Compound  Symmetry  Method  Bulk modulus [GPa]
Pt19Ag6Al14Ca7  R-3m  ML-r2SCAN  122